Estimates, from a fitted model

ML-estimated bandgap [electron volts]:
Zn₀.₁Be₀.₉O = 8.3
Li0.5GePb1.715Ba0.035S4 = 2.1
CdCr₂Te₄ = 0.68
Tl₀.₉₄Cs₀.₀₆Se (I4/mcm, tetragonal) = 0.9
ErFO = 7.1
YMoBrO₄ = 2.9
Na₂Ag₈SnH₂S₈ = 1.7
Cu₃NbS₃.₁₆Se₀.₈₄ = 2.4
Al₀.₉₇B₀.₀₃N (P6₃mc, hexagonal) = 6.1
Cs2PtI3.98Br0.02 = 1.6
Cr₀.₀₅Gd₁.₉₅K₂Sb₂Se₉ = 1.3
Li₀.₃₆₇₅Cu₀.₃₆₇₅Ga₀.₇₁Ge₀.₂₈₅S₂ = 2.7
Fe1.94Mn0.06GeO4 = 2.4
Ru₂Mo(PbO₂)₆ = 1.8
In₂NiIrO₆ = 0.8
Eu2Ba0.25Ca0.75Pb2S6O = 1.2
Rh₀.₇₅Ir₀.₂₅O₂ = 0.53
Sb0.05N0.95 = 5.3
SrSe3 = 1.6
Mg₂Sb₂O₇ = 4.5
MgCu₂TeO₆ = 2.6
Li₃GaP₂ = 2.2
Sr₀.₇₅Eu₀.₀₀₁NiSi₂.₂₄₉O₆ (C2/c, monoclinic) = 4.7
Ag₂MgSnS₄ = 2.2